Machine-learning estimates, not calculations

ML-estimated HSE06 predicts that an extra, interstitial Mn atom beside Sn at a Ga site in wurtzite GaN (P63mc) (remark: shallow levels aren't counted) has a ε(+2/+1) measured down from the conduction band edge of 1.4 eV.
ML-predicted HSE06 predicts that Ca on Al's site next to Nb on Al's site in α-Al2O3 (R-3c) has a defect-pair binding energy for Ca_Al(0) + Nb_Al(+2) → Ca_Al–Nb_Al(+2) of 0.46 eV.